Rough figures, taken from calculations and perturbed at random.

Here the highest transition-state energy among solute hops for F migration by the vacancy mechanism in BeO (P63mc, wurtzite, on O's site, paired with a vacancy of O, charge +3) (remark: The guest and the vacancy have formal charges of one sign, so they may repel, and be kept together only by the definition) is given by approximate r2SCAN as about 1.70 eV.
Estimated highest transition-state energy among solute hops for diffusion of the N_C-V_C complex in titanium carbide (#225, rock-salt) (approximate r2SCAN): 3.66 eV.
The highest transition-state energy among solute hops for diffusion of the In_Zr-V_Zr complex in zirconia (#14, monoclinic, 5- charge state) (remark: The guest and the vacancy have formal charges of one sign, so they may repel, and be kept together only by the definition), according to approximate HSE06, is about 1.96 eV.
The highest transition-state energy among solute hops obtained with approximate r2SCAN for diffusion of the Ca_Mg-V_Mg complex in magnesium oxide (#225, rock-salt, 2- charge state) is 1.75 eV.
The entry for diffusion of the Y_Hf-V_Hf complex in hafnium oxide (#14, monoclinic, 5- charge state) (remark: The guest and the vacancy have formal charges of one sign, so they may repel, and be kept together only by the definition) records the approximate r2SCAN highest transition-state energy among solute hops as about 2.42 eV.
With exchange and correlation described by approximate r2SCAN, the highest transition-state energy among solute hops for C migration by the vacancy mechanism in HfO2 (P21/c, monoclinic, on O's site, paired with a vacancy of O, charge 0) is about 2.7 eV.
Question: For Mn migration by the vacancy mechanism in TaC (Fm-3m, rock-salt, on Ta's site, paired with a vacancy of Ta) (remark: The lowest form has the vacancy as far from the guest as the definition allows, so they may repel, and be kept together only by the definition), what is the highest transition-state energy among solute hops in approximate r2SCAN? Answer: about 2.72 eV.
The value we adopt for the approximate r2SCAN highest transition-state energy among solute hops of diffusion of the Cl_Se-V_Se complex in tungsten diselenide (#194, bulk 2H, 1+ charge state) is about 2.5 eV.
The approximate HSE06 result for the highest transition-state energy among solute hops of diffusion of the Y_Ti-V_Ti complex in titanium dioxide (#136, rutile, 5- charge state) (remark: The guest and the vacancy have formal charges of one sign, so they may repel, and be kept together only by the definition) is about 1.51 eV.
Checked the approximate r2SCAN highest transition-state energy among solute hops for S migration by the vacancy mechanism in SnO2 (P42/mnm, rutile, on O's site, paired with a vacancy of O, charge +2) and got 1.3 eV.
For a system consisting of diffusion of the Cu_Cd-V_Cd complex in cadmium telluride (#216, zinc-blende, 3- charge state) (remark: The guest and the vacancy have formal charges of one sign, so they may repel, and be kept together only by the definition), the approximate HSE06 highest transition-state energy among solute hops is 1.20 eV.
[approximate HSE06] The highest transition-state energy among solute hops for diffusion of the La_Y-V_Y complex in yttrium oxide (#206, bixbyite, 3- charge state) is 1.94 eV.
Our approximate r2SCAN estimate of the highest transition-state energy among solute hops for vacancy-mediated vanadium diffusion on the Rh sublattice in rhodium (#225, fcc) is 1.27 eV.
The approximate HSE06 functional places the highest transition-state energy among solute hops for diffusion of the Mg_In-V_In complex in indium phosphide (#216, zinc-blende, 4- charge state) (remark: The guest and the vacancy have formal charges of one sign, so they may repel, and be kept together only by the definition; In r2SCAN a form with the empty site further from the guest, or the host further rearranged, lies up to 0.2 eV below the lowest compact form) at 1.8 eV.
Method: approximate HSE06; property: highest transition-state energy among solute hops; structure: diffusion of the As_N-V_N complex in boron nitride (#194, hexagonal, 1+ charge state); value: about 3.79 eV.
The highest transition-state energy among solute hops that approximate r2SCAN assigns to diffusion of the B_Ga-V_Ga complex in gallium arsenide (#216, zinc-blende, 3- charge state) is 2.80 eV.
